Surrogate-model predictions for materials that may not exist (not simulated directly)

- Sb2TeS2 (C2/m): ML-r2SCAN meta-GGA direction-averaged coefficient of linear thermal expansion (CLTE) at 300 K 21 ppm/°C
- Ir<sub>4</sub>Zn<sub>9</sub> (I-43m): ML-r²SCAN, quasi-harmonic to first order r²SCAN orientation-averaged coefficient of linear thermal expansion at 300 K 11 ppm/°C
- Ca<sub>2</sub>Sc<sub>3</sub>Ga<sub>5</sub>CuRh<sub>3</sub> (P4/mmm): ML-r²SCAN, quasi-harmonic to first order r²SCAN orientation-averaged coefficient of linear thermal expansion at 300 K 14 ppm/°C
- Ra<sub>3</sub>NiO<sub>4</sub> (R-3): ML-r²SCAN+U direction-averaged coefficient of linear thermal expansion (CLTE) at 300 K 16 ppm/°C
- Bi<sub>5</sub>Se<sub>6</sub> (Fm-3m): ML-r²SCAN, quasi-harmonic to first order r²SCAN orientation-averaged coefficient of linear thermal expansion at 300 K 21 ppm/°C
- LiInS<sub>2</sub> (I-42d): ML-r2SCAN meta-GGA direction-averaged coefficient of linear thermal expansion (CLTE) at 300 K 10 ppm/°C
- NaInP<sub>2</sub>S<sub>7</sub> (C2): ML-r²SCAN+rVV10 direction-averaged coefficient of linear thermal expansion (CLTE) at 300 K 18 ppm/°C
- MgRh<sub>2</sub>Si (Cmcm): ML-r²SCAN, quasi-harmonic to first order r²SCAN orientation-averaged coefficient of linear thermal expansion at 300 K 11 ppm/°C
- WSiSe<sub>4</sub> (P-6m2): ML-r²SCAN+rVV10 direction-averaged coefficient of linear thermal expansion (CLTE) at 300 K 8 ppm/°C
- Ag<sub>3</sub>As (I-43d): ML-r²SCAN, quasi-harmonic to first order r²SCAN orientation-averaged coefficient of linear thermal expansion at 300 K 22 ppm/°C
- Y<sub>2</sub>Zr<sub>2</sub>HN<sub>3</sub> (Cmmm): ML-r2SCAN meta-GGA direction-averaged coefficient of linear thermal expansion (CLTE) at 300 K 7 ppm/°C
- Ni<sub>3</sub>N (R-3c): ML-r2SCAN meta-GGA direction-averaged coefficient of linear thermal expansion (CLTE) at 300 K 10 ppm/°C
- LaAcNb2O8 (I-4): ML-r²SCAN+rVV10, quasi-harmonic to first order r²SCAN orientation-averaged coefficient of linear thermal expansion at 300 K 9 ppm/°C
- MgTa4Al2O14 (P2): ML-r²SCAN, quasi-harmonic to first order r²SCAN orientation-averaged coefficient of linear thermal expansion at 300 K 5 ppm/°C
- BaMnTaN<sub>3</sub> (P4/ncc): ML-r²SCAN, quasi-harmonic to first order r²SCAN orientation-averaged coefficient of linear thermal expansion at 300 K 8 ppm/°C
- Ac<sub>2</sub>MoWN<sub>6</sub> (R3m): ML-r2SCAN meta-GGA direction-averaged coefficient of linear thermal expansion (CLTE) at 300 K 8 ppm/°C